Machine-learned estimates follow: all values approximate what the named method would give, and none is a calculation or measurement. Some random noise has been added.

Using ML-r2SCAN+rVV10, we find that the interfacial work of separation for an interface holding 12.3 atoms of O per square nanometre between Ta(110) and WSi<sub>2</sub>(101) (remark: this method has passed no lab check, and failed one on pairs that react) is 0.95 J m-2.
The ML-r2SCAN+rVV10 prediction for the interfacial work of separation of CuPd(110) bonded to Sr-terminated SrVO<sub>3</sub>(001) with 0.58 ML of S in between (remark: this method has passed no lab check, and failed one on pairs that react) is 1.1 J m-2.
For Pt(111) deposited over O at a coverage of 1/4 ML on PbF<sub>2</sub>(111) (remark: this method failed a lab check: a work of adhesion's change between two substrates), the relaxed adhesion energy (work per area to split the interface, minimized over which surface keeps the impurity) expected from ML-r2SCAN+rVV10 is 0.48 J m-2.
Modelling Zn(0001) on rutile-type TiO<sub>2</sub>(110) with 9.1e14 C atoms per square centimetre between them (remark: not checked against measurements) with ML-r2SCAN, one finds that the relaxed separation work is about 1.1 J m-2.
The table lists the ML-r2SCAN work of separation after relaxation for the TiN(001)/PtSi(111) stack with a sheet density of 3.8e14 S atoms per cm² between the layers (remark: not checked against measurements) as 0.43 J m-2.
The ML-r2SCAN separation energy per unit area (after relaxation, impurity kept on the side that minimizes the energy) for bixbyite-type In<sub>2</sub>O<sub>3</sub>(110) covered first with C at a coverage of 0.89 ML and then with Rh(001) (remark: not checked against measurements) is 1.3 J m-2.
This section concerns the Al<sub>3</sub>Sc(111)/CaF<sub>2</sub>(111) stack with N at an areal density of 6.7 nm^-2 between the layers (remark: not checked against measurements), whose relaxed work of separation (cost per unit area of detaching the film, with the impurity on the more favourable face) in ML-r2SCAN is 0.66 J m-2.
We report the ML-r2SCAN+rVV10 separation energy per unit area (after relaxation, impurity kept on the side that minimizes the energy) for an interface holding 10.8 atoms of Mg per square nanometre between Bi(0001) and BiOCl(001) (remark: this method failed a lab check: a work of adhesion's change between two substrates) as about 0.3 J m-2.
According to ML-r2SCAN, the relaxed separation energy per unit area for W(110) in contact with NaF(001) across an interface containing C at a coverage of 0.42 ML (remark: not checked against measurements) equals about 0.14 J m-2.
What does ML-r2SCAN give for the work of separation of the K(110)/TiN(110) stack with C at 6.2 atoms per nm² between the layers (remark: not checked against measurements)? about 0.9 J m-2.
In the ML-r2SCAN description of Sr(001)/LaScO<sub>3</sub>(100) with Cr at 12.4 atoms per nm² between film and substrate (remark: not checked against measurements), the work of separation (relaxed, with the impurity staying on whichever surface gives the lower energy) is 1.22 J m-2.
Using ML-r2SCAN+rVV10, we find that the interfacial work of separation (both surfaces relaxed, impurity retained by the one that binds it more strongly) for a layer of Cu(111) on a substrate of Cu<sub>2</sub>O(111) with C impurities at 7.5e14 cm⁻² sandwiched between them (remark: this method failed a lab check: a work of adhesion's change between two substrates) is about 1.4 J m-2.
For a system consisting of Cr(110) on NbO(110) with an amount of N equivalent to 0.17 ML where the two meet (remark: this method has passed no lab check, and failed one on pairs that react), the ML-r2SCAN+rVV10 impurity-modified work of separation is about 2.9 J m-2.
Question: For the Pd(001)/tetragonal zirconia-type ZrO<sub>2</sub>(101) stack with Cl at a dose of 8.8e14 cm^-2 between the layers (remark: not checked against measurements), what is the relaxed separation work (lower of the values for leaving the impurity on the film or on the substrate) in ML-r2SCAN? Answer: about 0.1 J m-2.
For the Au(111)-on-WO<sub>3</sub>(001) interface carrying an amount of B equivalent to 0.87 ML (remark: not checked against measurements), the relaxed work of separation (cost per unit area of detaching the film, with the impurity on the more favourable face) expected from ML-r2SCAN is 0.4 J m-2.
For the separation energy per unit area (after relaxation, impurity kept on the side that minimizes the energy) of Ag(111) in contact with LaGaO<sub>3</sub>(010) across an interface containing C impurities at 8.8e14 cm⁻² (remark: not checked against measurements), ML-r2SCAN yields 0.1 J m-2.
Modelling a layer of TiN(001) on a substrate of α-cristobalite-type SiO<sub>2</sub>(001) with a sheet density of 6.3e14 O atoms per cm² sandwiched between them (remark: not checked against measurements) with ML-r2SCAN, one finds that the work of separation (relaxed, with the impurity staying on whichever surface gives the lower energy) is 1.7 J m-2.
